Estimates, from a fitted model

# ML-estimated melting point [K]; ML-estimated Debye temperature [K]
BaNdGe2S6: 1300 257
CsZn13 intermetallic: 850 300
CsRe3S4Cl2: 1000 152
titanium telluride Ti2Te: 1900 289
CaCl3Rb: 1000 230
barium ruthenium oxide Ba3Ru2O7: 1700 349
SiH3Br: 240 173
magnesium phosphide MgP: 1500 462
cubic Li17Pb4 intermetallic (F-43m): 930 252
gadolinium iridium germanide Gd26Ir8Ge9: 1500 198
barium lead chloride BaPbCl4: 920 167
Gd2O2(SO4): 1900 386
K6SrS22Sb12: 810 189
Te0.1Pt0.9: 1600 197
CsCaI3: 930 118
TlTe2I5: 550 106
MgTe2Ir2S2: 1500 223
Ba2Sr2Cd2Ge3O12: 1800 349
Co2Re2C2O13: 980 305
ytterbium titanium iron oxide Yb2Ti6Fe2O17: 1800 541
La2Pt intermetallic: 1400 163
K3BSb2: 830 159
cubic thallium thulium fluoride Tl3TmF6 (Fm-3m): 880 157
Ni0.7Cu0.3Co2S4: 1300 383